cubic AgBr(100)/trigonal SrMg2N2(10-11) stack by ML-r2SCAN+rVV10 with HSE06 band edges → valence offset (film less substrate) -0.7 eV
Cd1 Ge1 K2 S4 (I-42m) by ML-r2SCAN+rVV10 → bulk modulus 32 GPa
Hf4OsSn3 (P2/c), (110) surface by ML-r2SCAN+rVV10 → surface energy 1.4 J/m2
Al2 Ca1 S2 Se2(211) (Ama2) by ML-DFT-r2SCAN → ionization potential 6.2 eV